These calculated values have been blurred a little, so none is exact

With approximate hybrid DFT (HSE06), we obtain for the Mg-N pair (Mg_Al–N_O) in alpha-aluminium oxide [R-3c] a (0/+) CTL above the VBM of 1.6 eV.
Calculations on the Ti-vacancy pair (Ti_Si–v_Si) in β-trisilicon tetranitride with approximate hybrid DFT (HSE06) (remark: the host may rearrange around Ti_Si–v_Si(-2); Ti_Si–v_Si(-4) may not be converged; Ti_Si–v_Si can rearrange into a lower defect) yield a (4−/2−) CTL above the VBM of 2.99 eV.
Calculations on the Sc-Si pair (Sc_Zr–Si_Zr) in monoclinic zirconium oxide [P21/c] with approximate hybrid DFT (HSE06) (remark: some electrons of Sc_Zr–Si_Zr(-2) may be the host's own; some electrons of Sc_Zr–Si_Zr(-3) may be the host's own) yield a (3−/2−) CTL above the VBM of 4.93 eV.
Calculations on the F-H pair (F_O–H_i) in quartz-type germanium oxide with approximate hybrid DFT (HSE06) (remark: F_O–H_i(-2) has rearranged away from the named sites; the host may rearrange around F_O–H_i(-2); at or just beyond a band edge in HSE06) yield a (2−/0) CTL above the VBM of 5.8 eV.
Calculations on the Sn-O pair (Sn_Hf–O_i) in baddeleyite-type hafnium dioxide with approximate hybrid DFT (HSE06) (remark: the host may rearrange around Sn_Hf–O_i(-4)) yield a (4−/2−) CTL above the VBM of 4.46 eV.
With approximate hybrid DFT (HSE06), we obtain for the C-vacancy pair (C_O–v_O) in hafnium zirconate (HfZrO4) [Pc] (ordered alloy phase) a (4−/2−) CTL above the VBM of 5.27 eV.
With approximate hybrid DFT (HSE06), we obtain for the As-F pair (As_N–F_i) in α-gallium mononitride (remark: the host may rearrange around As_N–F_i(+1); As_N–F_i can rearrange into a lower defect) a (−/+) CTL above the VBM of 1.25 eV.
With approximate hybrid DFT (HSE06), we obtain for the Ga-Ni pair (Ga_Si–Ni_i) in diamond cubic elemental silicon a (−/0) CTL above the VBM of 0.72 eV.
Calculations on the Cl-P pair (Cl_C–P_Si) in 4H-carborundum with approximate hybrid DFT (HSE06) yield a (+/2+) CTL above the VBM of 2.35 eV.